Formula, Symmetry, System, Functional, Result
Ta₈Se₁₈O, "R3, rhombohedral", -, ML-r2SCAN+rVV10, cohesive energy Ec including the spin-orbit interaction 5.15 eV per atom
C₈H₁₆N₂O₆, "P2₁/c, monoclinic", at 300 kelvin, ML-r2SCAN, κph ∥ c 2.01 W/m·K
PbCuF4, I4/mcm, -, ML-r2SCAN, highest LO frequency of the IR-active modes 539 1/cm
Mg₃ZrMoO₇, "P2, monoclinic", -, ML-r2SCAN, universal elastic anisotropy (AU) 0.150
Ni5Ir4, I4/mmm, "neutral Ir vacancy, Ir-rich", ML-r2SCAN, variation of the total magnetic moment 0.23 μB
TmCrS₃, "Pnma, orthorhombic", -, ML-r2SCAN, mean vibrational frequency 222 1/cm
Sc₂ZrGa₉, "P4/mmm, tetragonal", -, ML-r2SCAN, interband part of Im ε(ω) at a photon energy of 5 eV 9.7
BaCaY6Sc2, R-3m, -, ML-r2SCAN, stiffness matrix element C33 63 GPa